Formula & Space group & Functional & Least unscreened plasma energy over polarisations [eV] \\
\hline
intermetallic ZrLa$_5$Ir$_6$ & Immm, #71 & ML-DFT (r2SCAN) & 3.20 \\
intermetallic Gd$_2$RuCd & P4/mmm, #123 & ML-DFT (r2SCAN) & 3.88 \\
yttrium platinum germanide (Y$_2$Pt$_3$Ge$_2$) & Pbam, #55 & ML-DFT (r2SCAN) & 1.85 \\
Zr2Au & I4/mmm & ML-DFT (r2SCAN) & 3.54 \\